| compound | space group | case | functional | remark | result |
|---|---|---|---|---|---|
| KGdH3S5 | No. 2 | sulfur vacancy (V_S), in the growth environment that most promotes this defect | ML-r2SCAN with HSE06 band edges | further charges may be stable | ΔHf (EF = E_VBM + Eg/2) 0.54 eV |
| Zn2TeSe | No. 115 | substitutional dysprosium impurity at the zinc site (Dy_Zn), in the growth environment that most promotes this defect | ML-r2SCAN+rVV10 with HSE06 band edges | further charges may be stable | ΔHf (EF = E_VBM + Eg/2) 1.35 eV |
| Sr2MgWO6 | No. 14 | substitutional nitrogen impurity at the oxygen site (N_O), in the growth environment that most promotes this defect | ML-r2SCAN with HSE06 band edges | further charges may be stable | ΔHf (EF = E_VBM + Eg/2) 1.82 eV |
| cubic pyrochlore Ca2Ta2O7 | - | hydrogen at an interstitial site (H_i) | an ML model of the study of a defect (r2SCAN, against HSE06's band edges, with one trapped carrier's self-interaction removed) | further charges may be stable | defect formation enthalpy at mid-gap EF under the growth conditions most favourable to the defect 0.60 eV |
| CsHg2BO3 | No. 59 | substitutional fluorine impurity at the oxygen site (F_O), in the growth environment that most promotes this defect | ML-r2SCAN with HSE06 band edges | further charges may be stable | ΔHf (EF = E_VBM + Eg/2) 1.24 eV |
| Sr2GeO4 | No. 139 | substitutional fluorine impurity at the oxygen site (F_O), in the growth environment that most promotes this defect | ML-r2SCAN with HSE06 band edges | further charges may be stable | ΔHf (EF = E_VBM + Eg/2) 0.02 eV |
| Y2ZnS4 | No. 62 | substitutional aluminum impurity at the zinc site (Al_Zn), in the growth environment that most promotes this defect | ML-r2SCAN with HSE06 band edges | further charges may be stable | ΔHf (EF = E_VBM + Eg/2) -0.73 eV |
| Fr4SrCdTe4 | No. 23 | cadmium-on-francium antisite (Cd_Fr), in the growth environment that most promotes this defect | ML-r2SCAN+rVV10 with HSE06 band edges | further charges may be stable | ΔHf (EF = E_VBM + Eg/2) 1.19 eV |
| CaInAlS4 | No. 160 | substitutional lanthanum impurity at the calcium site (La_Ca), in the growth environment that most promotes this defect | ML-r2SCAN with HSE06 band edges | further charges may be stable | ΔHf (EF = E_VBM + Eg/2) -0.36 eV |
| NaCd2AlS4 | I-42m | K on Al's site, in the growth that favours it most | ML-r2SCAN+rVV10 with HSE06 band edges | further charges may be stable | ΔHf (EF = E_VBM + Eg/2) 3.01 eV |
| HfCO4 | No. 2 | substitutional phosphorus impurity at the carbon site (P_C) | an ML model of the study of a defect (r2SCAN, against HSE06's band edges) | further charges may be stable | defect formation enthalpy at mid-gap EF under the growth conditions most favourable to the defect 1.27 eV |
| Mg2ZnO3 | No. 9 | substitutional iron impurity at the zinc site (Fe_Zn) | an ML model of the study of a defect (r2SCAN, against HSE06's band edges, with one trapped carrier's self-interaction removed) | further charges may be stable | defect formation enthalpy at mid-gap EF under the growth conditions most favourable to the defect -0.14 eV |
| Mg2HgZnSe4 | No. 121 | substitutional lithium impurity at the mercury site (Li_Hg), in the growth environment that most promotes this defect | ML-r2SCAN+rVV10 with HSE06 band edges | further charges may be stable | ΔHf (EF = E_VBM + Eg/2) 0.30 eV |
| InGaN2 | No. 115 | gallium-on-indium antisite (Ga_In), in the growth environment that most promotes this defect | ML-r2SCAN with HSE06 band edges | further charges may be stable | ΔHf (EF = E_VBM + Eg/2) -0.09 eV |
| GeSe2 | No. 122 | substitutional iron impurity at the germanium site (Fe_Ge), in the growth environment that most promotes this defect | ML-r2SCAN+rVV10 with HSE06 band edges | further charges may be stable | ΔHf (EF = E_VBM + Eg/2) 0.49 eV |
| Pb4ZrTi3O12 | No. 107 | hydrogen at an interstitial site (H_i), in the growth environment that most promotes this defect | ML-r2SCAN with HSE06 band edges | further charges may be stable | ΔHf (EF = E_VBM + Eg/2) 0.64 eV |